Rough figures, taken from calculations and perturbed at random

At the approximate DFT (r2SCAN) level, indium interstitial migration in diamond-cubic C (singly positive) (remark: In r2SCAN a form with the displaced host atom further from the guest, or the host further rearranged, lies up to 0.6 eV below the lowest compact form; At the highest saddle the closed shell isn't the lowest electronic state; If the spin changes on the way, to 2 unpaired electrons, the barrier in r2SCAN could be as low as 4.68 eV; If the spin changes on the way, to 2 unpaired electrons, the barrier in HSE06 could be as low as 4.81 eV) shows a barrier to long-range migration in three dimensions of 5.02 eV.
At the approximate DFT (r2SCAN) level, phosphorus interstitial migration in θ-Al2O3 (net charge +5) (remark: r2SCAN's barrier changed by +0.41 eV from the smaller supercell to the larger, so it may not be converged in the cell's size; In r2SCAN a form with the displaced host atom further from the guest, or the host further rearranged, lies up to 0.6 eV below the lowest compact form) shows a ΔE_m ([0 1 0] direction) of 3.06 eV.
At the approximate DFT (r2SCAN) level, molybdenum interstitial migration in zinc-blende SZn (triply positive, unpaired electrons: 3) shows a barrier to long-range migration in three dimensions of 1.32 eV.
According to approximate DFT (r2SCAN), lanthanum interstitial migration in zinc-blende BN (triply positive) (remark: In r2SCAN a form with the displaced host atom further from the guest, or the host further rearranged, lies up to 1.0 eV below the lowest compact form) has a barrier to long-range migration in three dimensions of 3.99 eV.
According to approximate DFT (r2SCAN), titanium interstitial migration in zircon-type O4SiZr (net charge +4) (remark: In r2SCAN a form with the displaced host atom further from the guest, or the host further rearranged, lies up to 0.6 eV below the lowest compact form) has a ΔE_m ([0 0 1] direction) of 0.61 eV.
At the approximate hybrid DFT (HSE06) level, titanium interstitial migration in GaN (doubly positive, unpaired electrons: 2) (remark: If the spin changes on the way, to 0 unpaired electrons, the barrier in r2SCAN could be as low as 1.26 eV; If the spin changes on the way, to 0 unpaired electrons, the barrier in HSE06 could be as low as 1.52 eV) shows an E_m in the (0 0 1) plane of 2.1 eV.
At the approximate DFT (r2SCAN) level, N migration by the interstitial mechanism in HfO2 (space group P21/c) (monoclinic, charge -3) (remark: The r2SCAN search in 96 sites also met a path whose top is at only about 1.3 eV) shows an E_m in the (1 0 0) plane of 3.04 eV.
At the approximate DFT (r2SCAN) level, the nickel–vacancy pair moving on the copper sublattice in Cu shows a barrier to long-range migration in three dimensions of 1.48 eV.
At the approximate DFT (r2SCAN) level, the silver–vacancy pair moving on the nickel sublattice in fluorite-type NiSi2 (remark: In r2SCAN the search met a form with two or more host atoms on other elements' sites, 3.2 eV under the path's top) shows a barrier to long-range migration in three dimensions of 3.73 eV.
At the approximate DFT (r2SCAN) level, silver interstitial migration in wurtzite BeO (singly positive) (remark: In r2SCAN a form with the displaced host atom further from the guest, or the host further rearranged, lies up to 0.2 eV below the lowest compact form) shows an E_m in the (0 0 1) plane of 0.93 eV.
According to approximate DFT (r2SCAN), bromine interstitial migration in AsGa (singly negative) has a barrier to long-range migration in three dimensions of 1.22 eV.
At the approximate DFT (r2SCAN) level, chlorine interstitial migration in rutile O2Sn (singly negative) shows a ΔE_m ([0 0 1] direction) of 0.28 eV.
According to approximate DFT (r2SCAN), P migration by the interstitial mechanism in LiTaO3 (space group R3c) (rhombohedral, charge +3) has an E_m in the (0 0 1) plane of 3.67 eV.
At the approximate DFT (r2SCAN) level, N migration by the vacancy mechanism in WSe2 (space group P63/mmc) (bulk 2H, on Se's site, paired with a vacancy of Se, charge -1) shows an E_m in the (0 0 1) plane of 2.96 eV.
According to approximate DFT (r2SCAN), Ti migration by the interstitial mechanism in AlN (space group P63mc) (wurtzite, charge +2, unpaired electrons: 2) (remark: r2SCAN's barrier changed by +0.32 eV from the smaller supercell to the larger, so it may not be converged in the cell's size; The lowest form's or the saddle's largest moves, in the smaller cell and then in HSE06, add up to over 0.8 Å, so HSE06's value is less sure) has an E_m in the (0 0 1) plane of 1.28 eV.
At the approximate DFT (r2SCAN) level, the chlorine–vacancy pair moving on the oxygen sublattice in zircon-type HfO4Si (triply positive) shows a barrier to long-range migration in three dimensions of 3.25 eV.
At the approximate DFT (r2SCAN) level, silver interstitial migration in anatase O2Ti (singly positive) shows a barrier to long-range migration in three dimensions of 0.98 eV.
According to approximate DFT (r2SCAN), aluminum interstitial migration in CdTe (singly positive) has a barrier to long-range migration in three dimensions of 0.78 eV.
At the approximate DFT (r2SCAN) level, Ag migration by the interstitial mechanism in Si2N2O (space group Cmc21) (orthorhombic, charge 0, unpaired electrons: 1) shows a ΔE_m ([0 0 1] direction) of 0.69 eV.
At the approximate DFT (r2SCAN) level, the fluorine–vacancy pair moving on the oxygen sublattice in MgO (singly positive) (remark: At the highest saddle the closed shell isn't the lowest electronic state) shows a barrier to long-range migration in three dimensions of 4.38 eV.
According to approximate hybrid DFT (HSE06), the indium–vacancy pair moving on the scandium sublattice in bixbyite O3Sc2 (triply negative) has a barrier to long-range migration in three dimensions of 2.09 eV.
At the approximate hybrid DFT (HSE06) level, the gallium–vacancy pair moving on the zirconium sublattice in monoclinic O2Zr (net charge -5) (remark: The guest and the vacancy have formal charges of one sign, so they may repel, and be kept together only by the definition) shows a ΔE_m ([0 1 0] direction) of 2.64 eV.
According to approximate DFT (r2SCAN), Zr migration by the interstitial mechanism in SrTiO3 (space group I4/mcm) (tetragonal, charge +4) has a barrier to long-range migration in three dimensions of 3.44 eV.